Machine-learning estimates, not calculations

According to ML-predicted r2SCAN+rVV10, a fcc Cu(110)/cubic Na2Se(110) junction (remark: this method failed a lab check: work of separation) has a work of separation of 0.92 J m⁻².

At the ML-predicted r2SCAN+rVV10 level, Fd-3m LaRh2(111) on P6/mmm ZrB2(0001) shows a work of separation of 4.61 J m⁻².

At the ML-predicted r2SCAN+rVV10 level, a monoclinic MoO2(010)/cubic YSe(100) junction shows a work of separation of 1.94 J m⁻².

According to ML-predicted r2SCAN+rVV10, the CuZn(110)/monazite-structured LaPO4(001) interface (remark: this method failed a lab check: a work of adhesion's change between two substrates) has a work of separation of 0.63 J m⁻².

According to ML-predicted r2SCAN+rVV10, a delafossite PtCoO2(0001)/rhombohedral CaGa2As2(10-14) junction (remark: this method failed a lab check: work of separation) has a work of separation of 3.18 J m⁻².

According to ML-predicted r2SCAN+rVV10, a NaCl-type HoS(100)/marcasite-type NiSb2(010) junction has a work of separation of 1.18 J m⁻².

According to ML-predicted r2SCAN+rVV10, the Ga(010)/TaN-terminated TaN(10−11) (tungsten carbide type) interface (remark: this method has passed no lab check, and failed one on pairs that react) has a work of separation of 2.36 J m⁻².

According to ML-predicted r2SCAN+rVV10, P4/mmm K2PtCl4(111) on Fm-3m Ar(111) has a work of separation of 0.07 J m⁻².

At the ML-predicted r2SCAN+rVV10 level, Fm-3m Ac(100) on P63/mmc Re(0001) shows a work of separation of 2.97 J m⁻².

According to ML-predicted r2SCAN+rVV10, the Zn(0001)/N-terminated antiperovskite-structured Ti3AlN(111) interface (remark: this method has passed no lab check, and failed one on pairs that react) has a work of separation of 1.69 J m⁻².

At the ML-predicted r2SCAN+rVV10 level, a hexagonal TaB2(10-11)/cubic Cs2GeF6(110) junction (remark: this method failed a lab check: work of separation) shows a work of separation of 0.66 J m⁻².

At the ML-predicted r2SCAN+rVV10 level, an orthorhombic V3B4(001)/pyrite-type RuSe2(100) junction (remark: this method failed a lab check: work of separation) shows a work of separation of 2.86 J m⁻².

According to ML-predicted r2SCAN+rVV10, a cubic ScPd3(110)/monoclinic NbSe3(001) junction has a work of separation of 1.77 J m⁻².

At the ML-predicted r2SCAN+rVV10 level, a cubic SiC2N4(100)/cubic YNiBi(110) junction shows a work of separation of 1.11 J m⁻².

At the ML-predicted r2SCAN+rVV10 level, the Sc(0001)/β-NaFeO2-structured LiGaO2(100) interface (remark: this method failed a lab check: a work of adhesion's change between two substrates) shows a work of separation of 2.96 J m⁻².

According to ML-predicted r2SCAN+rVV10, a trigonal PtSe2(0001)/cubic NbC(100) junction has a work of separation of 0.94 J m⁻².

According to ML-predicted r2SCAN+rVV10, a cubic Ir(110)/tetragonal AlInP2(112) [zincblende (110)] junction (remark: this method failed a lab check: work of separation) has a work of separation of 3.26 J m⁻².

At the ML-predicted r2SCAN+rVV10 level, a cubic SrTiO3(100)/rhombohedral Sr2NI(11-20) junction shows a work of separation of 1.41 J m⁻².

According to ML-predicted r2SCAN+rVV10, a hexagonal LaCu2(0001)/rhombohedral PdCoO2(01-15) junction has a work of separation of 3.81 J m⁻².

According to ML-predicted r2SCAN+rVV10, a cubic TaIr3(100)/cubic ZnSe(100) junction (remark: this method failed a lab check: work of separation) has a work of separation of 2.76 J m⁻².

According to ML-predicted r2SCAN+rVV10, an orthorhombic Hf3AlN(001)/tetragonal MgF2(110) junction (remark: this method failed a lab check: work of separation) has a work of separation of 0.89 J m⁻².

At the ML-predicted r2SCAN+rVV10 level, a hexagonal Zr5Ge3(10-10)/cubic ScAl3(110) junction shows a work of separation of 3.1 J m⁻².

According to ML-predicted r2SCAN+rVV10, a L10 MnPt(110)/tetragonal CdSiAs2(110) junction (remark: this method failed a lab check: work of separation) has a work of separation of 2.05 J m⁻².

According to ML-predicted r2SCAN+rVV10, Pnma Pt2Ge3(001) on Cmc21 Cs2S3(110) (remark: this method failed a lab check: work of separation) has a work of separation of 0.58 J m⁻².

At the ML-predicted r2SCAN+rVV10 level, a monoclinic TaSb2(001)/orthorhombic ZrSi(010) junction shows a work of separation of 2.92 J m⁻².

According to ML-predicted r2SCAN+rVV10, an orthorhombic InVO4(010)/cubic GaAs(110) junction has a work of separation of 1.22 J m⁻².

At the ML-predicted r2SCAN+rVV10 level, Pm-3m PrMg(100) on P21/c Ca3WO6(10-1) (remark: this method failed a lab check: work of separation) shows a work of separation of 1.83 J m⁻².

According to ML-predicted r2SCAN+rVV10, Fd-3m Si(111) on F-43m BeTe(111)B has a work of separation of 0.91 J m⁻².

At the ML-predicted r2SCAN+rVV10 level, an A15 Nb3Au(110)/orthorhombic PtGe2(010) junction shows a work of separation of 3.44 J m⁻².

At the ML-predicted r2SCAN+rVV10 level, a hexagonal HfB2(11-20)/triclinic HfZrO4(001) [baddeleyite (001)] junction (remark: this method failed a lab check: work of separation) shows a work of separation of 2.2 J m⁻².

At the ML-predicted r2SCAN+rVV10 level, a cubic YH2(111)/cubic Nb3Pt(111) junction shows a work of separation of 2.71 J m⁻².

At the ML-predicted r2SCAN+rVV10 level, a cubic YB12(111)/hexagonal Pt2B(0001) junction shows a work of separation of 3.97 J m⁻².